Estimates, from a fitted model

Columns: ML-estimated rigidity [GPa]; ML-estimated thermal conductivity [W/m·K]; ML-estimated compression modulus [GPa]
Cs2HgAgCl5 is 9.1, 0.447, 25.9
Ba0.92Ni4Sb9.5Sn2.5 is 41.5, 12.3, 77
SrV2F12 is 13.8, 1.31, 22.5
TiNa is 9.3, 28.4, 21.0
HfMoFe is 71, 16.7, 180
ZrI4 (space group C2/c) is 6.7, 0.76, 10.9
Ti2CoNiSb2 is 68, 7.1, 129
Tb1.99Ca3.01Ge4 is 42.1, 7.0, 61
Ba3In2Si3O12 is 57, 2.80, 116
Ti3Si0.69Ge0.31C2 is 136, 33.9, 176
Al0.8Co6.32W0.748Ta0.132 is 97, 18.0, 209
NaNiH6N2 is 17.3, 2.54, 21.2
LiYCl4 is 11.1, 1.43, 28.7
Be2SnO4 is 103, 13.9, 194
Al0.2LaNi4.8 is 60, 29.2, 138
Li3.44Fe1.56TeO6 is 34.9, 2.16, 74
As1.8Nb0.2S5 is 8.7, 1.95, 11.2
Fe2.925Ca0.081Mg0.069Sc0.05Al1.85Si3O12 is 95, 4.20, 178
AlCoCu2 (space group Fm-3m) is 72, 63, 154
Rh3Pd5 is 80, 82, 215
Ho2N3 is 87, 4.84, 152
Nb3Si2 is 119, 24.6, 197
Ge0.85Sn0.15 is 42.1, 5.2, 71
Zr4Ga17Ni is 55, 17.8, 94
Ce0.25Ca0.75Si0.99 is 42.4, 3.56, 63
Sr0.98Tb0.02 is 5.3, 30.4, 12.1
CoNiW is 113, 25.9, 265
Li0.06K0.94F is 16.2, 3.70, 32.2
TlNbH6 is 12.0, 8.9, 24.1
La3TaSb7 is 35.2, 7.5, 67
Al4Ba2Bi4MnO16 is 33.6, 1.46, 74
Eu5Rh2 (space group C2/c, monoclinic) is 13.2, 2.16, 29.8